{"compound": "Zn2SiO4", "space_group": "Pbca", "system": "N on Si's site", "method": "an ML model of the study of a defect (r2SCAN, against HSE06's band edges, with one trapped carrier's self-interaction removed)", "remark": "further charges may be stable", "ΔEf of the defect at midgap under optimal growth conditions for its formation [eV]": 6.66}
{"compound": "triclinic Ag2Co2CrLa6Ni2", "space_group": "P1, #1", "method": "ML-r2SCAN meta-GGA", "plasma energy ħω_p [eV]": 1.80}
{"compound": "YP(100) [Fm-3m] contact to PbClF(001) [P4/nmm], coincidence cell 2", "method": "ML-r2SCAN+rVV10 with HSE06 band edges", "remark": "this method failed a lab check", "n-type Schottky barrier [eV]": 0.64}
{"compound": "Ga0.5625Al0.4375As/In0.125Al0.1875Ga0.6875As on Zn0.875Mg0.125S(110)", "method": "ML-HSE06+SOC", "remark": "this method failed a lab check", "conduction band offset (In0.125Al0.1875Ga0.6875As relative to Al0.4375Ga0.5625As) [eV]": -0.08}
{"compound": "KTaO3/Pb0.5Ba0.5SnO3 on K0.5Na0.5TaO3(001)", "method": "an ML model of a dielectric-dependent hybrid+SOC", "remark": "this method failed a lab check", "valence band offset (KTaO3 relative to Ba0.5Pb0.5SnO3) [eV]": -0.39}
{"compound": "BaAs2S4", "space_group": "P21/m", "method": "ML-r2SCAN+rVV10", "remark": "without LO-TO splitting", "maximum zone-center phonon frequency (no LO-TO splitting) [cm-1]": 415}
{"compound": "MoS2(0001) [P63/mmc] on top of CaMg2N2(0001) [P-3m1]", "method": "ML-r2SCAN+rVV10", "remark": "this method failed a lab check", "work of interfacial separation [J/m^2]": 0.60}
{"compound": "orthorhombic Mn2PtSrTe6", "space_group": "Amm2, #38", "method": "ML-r2SCAN meta-GGA", "plasma energy ħω_p [eV]": 2.41}
{"compound": "monoclinic Ca2O5Te (001)", "space_group": "C2/c, #15", "system": "from the bulk band edges", "method": "ML-r2SCAN meta-GGA", "E_vac − E_VBM [eV]": 5.49}
{"compound": "cubic Ba2CaO6W", "space_group": "Fm-3m, #225", "system": "neutral O vacancy defect (Vac_{O}), O-rich", "method": "ML-r2SCAN meta-GGA", "ΔEf [eV]": 6.24}
{"compound": "amorphous Al14.8Zr12.1W6.7O66.4", "method": "ML-r2SCAN+rVV10", "remark": "a learned potential made the glass", "formation energy [eV/atom]": -3.10}
{"compound": "film of Mg2Ge(111) [Fm-3m] on CsICl2(12-32) [R-3m]", "method": "ML-r2SCAN+rVV10 with HSE06 band edges", "valence band offset (Mg2Ge relative to CsICl2) [eV]": 2.18}
{"compound": "Lu2Fe3F7", "space_group": "Pnnm", "method": "ML-r2SCAN meta-GGA", "estimated E_gap [eV]": 0.00}
{"compound": "rhombohedral ordered Cd0.5Zn0.5S", "space_group": "R3m, #160", "system": "paired Cd-on-S and S-on-Cd antisites, charge: 0", "method": "ML-r2SCAN+rVV10", "E_f (close antisite pair) [eV]": 5.12}
{"compound": "monoclinic Al2Ni4Sc3 (20-1)", "space_group": "C2/m, #12", "method": "ML-r2SCAN meta-GGA", "surface energy σ [J/m^2]": 1.60}
{"compound": "orthorhombic KNb3O8", "space_group": "Cmcm, #63", "system": "Ce incorporated on the K sublattice (Ce_{K}), in the growth that favours it most", "method": "ML-r2SCAN with HSE06 band edges", "remark": "further charges may be stable", "defect formation energy at mid-gap [eV]": -1.94}